According to ML-r²SCAN+rVV10, the cobalt(111) (Fm$\bar{3}$m)/CaMg$_{2}$Bi$_{2}$(0001) (P$\bar{3}$m1) interface, coincidence cell 2 (remark: this method failed a lab check) has a work of separation of 1.69 J/m².
According to ML-r²SCAN+rVV10, the praseodymium(0001) (P6$_{3}$/mmc)/HZO(001) (P$\bar{1}$) [baddeleyite (001)] interface (remark: this method failed a lab check) has a work of separation of 2.06 J/m².
At the ML-r²SCAN+rVV10 level, the aluminum(111) (Fm$\bar{3}$m)/SrSi$_{6}$N$_{8}$(100) (Imm2) interface (remark: this method failed a lab check) shows a work of separation of 1.95 J/m².
According to ML-r²SCAN+rVV10, the scandium oxide (100) (Ia$\bar{3}$)/SrIn$_{2}$P$_{2}$(0001) (P6$_{3}$/mmc) interface (remark: this method failed a lab check) has a work of separation of 1.28 J/m².
At the ML-r²SCAN+rVV10 level, the Ti$_{3}$Se$_{4}$(10$\bar{1}$0) (P6$_{3}$/m)/germanium(100) (Fd$\bar{3}$m) interface (remark: this method failed a lab check) shows a work of separation of 1.37 J/m².
At the ML-r²SCAN+rVV10 level, the vanadium diboride (10$\bar{1}$1) (P6/mmm)/calcium pyrotantalate (110) (Fd$\bar{3}$m) interface (remark: this method failed a lab check) shows a work of separation of 0.78 J/m².
At the ML-r²SCAN+rVV10 level, P-3m1 ZrS2(0001) on C2/m BaBiO3(010) (remark: this method failed a lab check) shows a work of separation of 0.48 J/m².
According to ML-r²SCAN+rVV10, the magnesium dititanate (001) (Cmcm)/boron arsenide (110) (F$\bar{4}$3m) interface (remark: this method failed a lab check) has a work of separation of 0.96 J/m².
According to ML-r²SCAN+rVV10, the tantalum(V) nitride (001) (Cmcm)/strontium oxide (100) (Fm$\bar{3}$m) interface (remark: this method failed a lab check) has a work of separation of 1.58 J/m².
At the ML-r²SCAN+rVV10 level, the Nb$_{5}$B$_{6}$(010) (Cmmm)/ditungsten boride (211) (I4/mcm) interface (remark: this method failed a lab check) shows a work of separation of 5.64 J/m².
At the ML-r²SCAN+rVV10 level, the YRh$_{2}$(111) (Fd$\bar{3}$m)/molybdenum disulfide (0001) (R3m) interface (remark: this method failed a lab check) shows a work of separation of 1.71 J/m².
At the ML-r²SCAN+rVV10 level, Pnma NiSi(001) on P43212 ZnP2(001) (remark: this method failed a lab check) shows a work of separation of 1.40 J/m².
According to ML-r²SCAN+rVV10, the Ge$_{4}$As$_{2}$Te$_{7}$(0001) (R$\bar{3}$m)/chromium antimonide (0001) (P6$_{3}$/mmc) interface (remark: this method failed a lab check) has a work of separation of 1.56 J/m².
According to ML-r²SCAN+rVV10, the Ba$_{4}$As$_{2}$O(001) (I4/mmm)/tin dioxide (100) (P4$_{2}$/mnm) interface (remark: this method failed a lab check) has a work of separation of 1.09 J/m².
At the ML-r²SCAN+rVV10 level, the DyNiSb(110) (F$\bar{4}$3m)/strontium zirconate (100) (Pm$\bar{3}$m) interface, coincidence cell 4 (remark: this method failed a lab check) shows a work of separation of 1.46 J/m².
At the ML-r²SCAN+rVV10 level, the Co$_{2}$FeAl(100) (Fm$\bar{3}$m)/Ba$_{2}$OTe(001) (P4/nmm) interface (remark: this method failed a lab check) shows a work of separation of 0.94 J/m².
At the ML-r²SCAN+rVV10 level, the silver pertechnetate (112) (I4$_{1}$/a)/hafnium oxide (110) (Fm$\bar{3}$m) interface (remark: this method failed a lab check) shows a work of separation of 1.26 J/m².
According to ML-r²SCAN+rVV10, Fm-3m NbN(100) on P43212 ZnP2(001) (remark: this method failed a lab check) has a work of separation of 1.02 J/m².
At the ML-r²SCAN+rVV10 level, the tin dioxide (101) (P4$_{2}$/mnm)/titanium disulfide (0001) (P$\bar{3}$m1) interface (remark: this method failed a lab check) shows a work of separation of 0.40 J/m².
At the ML-r²SCAN+rVV10 level, the niobium phosphide (001) (I4$_{1}$md)/yttrium orthoaluminate (001) (Pnma) interface (remark: this method failed a lab check) shows a work of separation of 2.32 J/m².
At the ML-r²SCAN+rVV10 level, the potassium(110) (Im$\bar{3}$m)/Ho$_{2}$O$_{2}$Se(01$\bar{1}$1) (P$\bar{3}$m1) interface (remark: this method failed a lab check) shows a work of separation of 0.30 J/m².
According to ML-r²SCAN+rVV10, the nickel monoboride (110) (Cmcm)/Bi$_{2}$Al$_{4}$O$_{9}$(100) (Pbam) interface (remark: this method failed a lab check) has a work of separation of 1.16 J/m².
According to ML-r²SCAN+rVV10, the silver iodide (110) (F$\bar{4}$3m)/scandium tantalate (110) (P2/c) interface, coincidence cell 3 (remark: this method failed a lab check) has a work of separation of 0.33 J/m².
According to ML-r²SCAN+rVV10, P42/mnm RuO2(110) on Pnma ZrGe(110), fit 3 (remark: this method failed a lab check) has a work of separation of 3.31 J/m².
At the ML-r²SCAN+rVV10 level, the KAs(010) (P2$_{1}$2$_{1}$2$_{1}$)/LaGa$_{2}$(0001) (P6/mmm) interface (remark: this method failed a lab check) shows a work of separation of 1.06 J/m².
At the ML-r²SCAN+rVV10 level, I-42d SiO2(001) on Pnma LaYO3(110) (remark: this method failed a lab check) shows a work of separation of 2.55 J/m².
At the ML-r²SCAN+rVV10 level, P6/mmm NbB2(10-11) on I41/a BaMoO4(112) (remark: this method failed a lab check) shows a work of separation of 0.89 J/m².
According to ML-r²SCAN+rVV10, C2/m Ga2O3(100) on P63/mmc GaS(0001) (remark: this method failed a lab check) has a work of separation of 0.33 J/m².
At the ML-r²SCAN+rVV10 level, the CsAuCl$_{3}$(100) (I4/mmm)/trinickel phosphide (110) (I$\bar{4}$) interface (remark: this method failed a lab check) shows a work of separation of 0.82 J/m².
According to ML-r²SCAN+rVV10, the BST50(100) (I4mm) [perovskite (110)]/dysprosium dihydride (111) (Fm$\bar{3}$m) interface (remark: this method failed a lab check) has a work of separation of 1.77 J/m².
According to ML-r²SCAN+rVV10, the lanthanum oxyorthosilicate (100) (P2$_{1}$/c)/thorium oxyselenide (001) (P4/nmm) interface (remark: this method failed a lab check) has a work of separation of 0.47 J/m².
At the ML-r²SCAN+rVV10 level, the thorium monophosphide (100) (Fm$\bar{3}$m)/silica(101) (P4$_{1}$2$_{1}$2) interface (remark: this method failed a lab check) shows a work of separation of 2.16 J/m².